Machine-learning estimates, not calculations

Nd<sub>2</sub>O<sub>2</sub>S(0001) [P-3m1] covered by Pd<sub>2</sub>Ge(10-10) [P-62m] | surrogate r2SCAN+rVV10 (remark: this method failed a lab check: work of separation) | work of separation per unit area 1.11 J m-2
ZrS<sub>2</sub>(0001) [P-3m1] covered by TiSb<sub>2</sub>(110) [I4/mcm] | surrogate r2SCAN+rVV10 (remark: this method failed a lab check: work of separation) | work of separation per unit area 0.56 J m-2
V(110) on TiO2(001) (brookite structure) | surrogate r2SCAN+rVV10 (remark: this method failed a lab check: a work of adhesion's change between two substrates) | interface separation energy 2.86 J m-2
CaS(100) [Fm-3m] covered by PtSn(10-10) [P6<sub>3</sub>/mmc] | surrogate r2SCAN+rVV10 (remark: this method failed a lab check: work of separation) | work of separation per unit area 0.77 J m-2
BaWO<sub>4</sub>(101) [I4<sub>1</sub>/a] covered by In(101) [I4/mmm] | surrogate r2SCAN+rVV10 (remark: this method failed a lab check: work of separation) | work of separation per unit area 0.42 J m-2
SrMoO<sub>4</sub>(001) [I4<sub>1</sub>/a] covered by RbF(100) [Fm-3m] | surrogate r2SCAN+rVV10 | work of separation per unit area 0.61 J m-2
TbTe(100) [Fm-3m] covered by Pt(110) [Fm-3m] | surrogate r2SCAN+rVV10 | work of separation per unit area 3.15 J m-2
I-42d SiO2(100) on R-3c ZnCO3(10-14) | surrogate r2SCAN+rVV10 | work of separation per unit area 1.54 J m-2
MgAg(110) [Pm-3m] covered by Pd<sub>3</sub>S(001) [Cmcm] | surrogate r2SCAN+rVV10 | work of separation per unit area 2.48 J m-2
Pm-3m YAg(110) on P4/mbm Nb3Si2(100) | surrogate r2SCAN+rVV10 | work of separation per unit area 2.88 J m-2
Fm-3m Pb(111) on R-3m RbLaS2(10-14) | surrogate r2SCAN+rVV10 (remark: this method failed a lab check: work of separation) | work of separation per unit area 0.46 J m-2
PtF<sub>4</sub>(010) [Fdd2] covered by Ti<sub>3</sub>Al(10-10) [P6<sub>3</sub>/mmc] | surrogate r2SCAN+rVV10 (remark: this method failed a lab check: work of separation) | work of separation per unit area 7.08 J m-2
BaSiO<sub>3</sub>(001) [P2<sub>1</sub>2<sub>1</sub>2<sub>1</sub>] covered by Tm(10-10) [P6<sub>3</sub>/mmc] | surrogate r2SCAN+rVV10 (remark: this method failed a lab check: work of separation) | work of separation per unit area 1.4 J m-2
Ta<sub>2</sub>Si(211) [I4/mcm] covered by TiW(100) [Fd-3m] [bcc (100)] | surrogate r2SCAN+rVV10 | work of separation per unit area 4.24 J m-2
ZrSe<sub>3</sub>(101) [P2<sub>1</sub>/m] covered by AlGaAs<sub>2</sub>(100) [P-4m2] [zincblende (110)] | surrogate r2SCAN+rVV10 | work of separation per unit area 0.48 J m-2
Zn(0001)/NaF(001) stack | surrogate r2SCAN+rVV10 (remark: this method failed a lab check: a work of adhesion's change between two substrates) | interface separation energy 0.34 J m-2
Ir(111) [Fm-3m] covered by Pt<sub>6</sub>Si<sub>5</sub>(001) [P2<sub>1</sub>/m] | surrogate r2SCAN+rVV10 | work of separation per unit area 4.75 J m-2
NdScO<sub>3</sub>(001) [Pnma] covered by Pd<sub>4</sub>Se(100) [P-42<sub>1</sub>c] | surrogate r2SCAN+rVV10 (remark: this method failed a lab check: work of separation) | work of separation per unit area 1.79 J m-2
Y<sub>2</sub>Si<sub>2</sub>O<sub>7</sub>(110) [C2/m] covered by Zr<sub>2</sub>Si(001) [I4/mcm] | surrogate r2SCAN+rVV10 (remark: this method failed a lab check: work of separation) | work of separation per unit area 1.67 J m-2
YRh<sub>2</sub>(110) [Fd-3m] covered by HfW<sub>2</sub>(100) [Fd-3m] | surrogate r2SCAN+rVV10 | work of separation per unit area 4.88 J m-2
PtCoO<sub>2</sub>(0001) [R-3m] covered by Na(110) [Im-3m] | surrogate r2SCAN+rVV10 | work of separation per unit area 3.38 J m-2
Cmcm HfTe5(010) on Pnma NiGe(101) | surrogate r2SCAN+rVV10 | work of separation per unit area 0.98 J m-2
Ta(110) [Im-3m] covered by Fe<sub>4</sub>N(111) [Pm-3m] | surrogate r2SCAN+rVV10 | work of separation per unit area 4.84 J m-2
P-3m1 HfS2(0001) on I41/amd ZrSiO4(110) | surrogate r2SCAN+rVV10 | work of separation per unit area 0.21 J m-2